amorphous Sb36Ge11Te53 by ML-r2SCAN (remark: a learned potential made the glass) => DC dielectric constant 41.6
P21/m HfSe3(001) on P3121 Te(10-10) by ML-r2SCAN+rVV10 with HSE06 band edges => valence band offset ΔE<sub>v</sub> (positive if lower in Te) -0.84 eV
rhombohedral TlBiS<sub>2</sub> (0001)/hexagonal ZnO (10-10) heterojunction by ML-r2SCAN+rVV10 with HSE06 band edges => valence band offset ΔE<sub>v</sub> (positive if lower in ZnO) 1.93 eV
TiVN (space group #119), (1110) facet by ML-r2SCAN => surface energy σ 2.45 J/m2
MgZr<sub>2</sub>In (space group #194) by ML-r2SCAN => intraband plasma frequency 3.12 eV
Ti<sub>3</sub>SnO<sub>8</sub> (space group #3), interstitial N by an ML model of the study of a defect (r2SCAN, against HSE06's band edges) (remark: further charges may be stable) => defect formation energy for a midgap Fermi level, minimized over the allowed atomic chemical potentials 5.41 eV
ZrVSi on BP(110) by ML-r2SCAN => interfacial energy γ 0.99 J/m2
ZrWN2 (space group Pnma), (112) surface by ML-r2SCAN => vacuum work function 4.09 eV